Ga2ZnFe8 (C2/m, monoclinic); ML-DFT (r2SCAN); elastic constant C33 263 GPa
Ba16LaAg8Sc7O32 (I4/mmm); ML-DFT (r2SCAN); longitudinal wave speed c_L 4.87 km/s
CuSr2Y (Cmcm, orthorhombic); ML-DFT (r2SCAN); highest plasma frequency ω_p in any direction 2.42 eV
Ba5Sb4(100)/GaAs(111)B interface; ML-r2SCAN+rVV10 with HSE06 band edges; CBO (film − the substrate) -0.43 eV
AuCsTe (Pmma, orthorhombic); ML-r2SCAN and r2SCAN+rVV10; optical anisotropy Δn 0.762
RaAc2O4 (Cmcm); ML-hybrid DFT (HSE06); predicted lowest direct bandgap 3.81 eV
Dy6Sr5Sb3O9 (P-3m1, trigonal); ML-DFT (r2SCAN); interband contribution to ε_2 at 0.75 eV 2.26
Pd3RhSr3 (C2/m, monoclinic); ML-DFT (r2SCAN); elastic constant C11 85 GPa